# Neural-network predictions for materials that may not exist (not simulated directly)

| compound | symmetry | method | result |
|---|---|---|---|
| O3Pb3S4V2 | P2_1 | ML-r²SCAN | orientation-averaged linear expansion coefficient α(300 K) 14.5 ppm/K |
| hexagonal InN(0001)B/rhombohedral Al2O3(11-23) interface, lattice match 2 | - | ML-r2SCAN+rVV10 with HSE06 band edges | band offset VBM(film) − VBM(substrate) 1.78 eV |
| Al3NbTi3 | Pnnm | ML-PBEsol + spin-orbit coupling | electrical resistivity at 300 K 85 micro-ohm cm |
| B6Hf2Zr | P6/mmm | ML-GGA-PBEsol | estimated band gap 0.00 eV |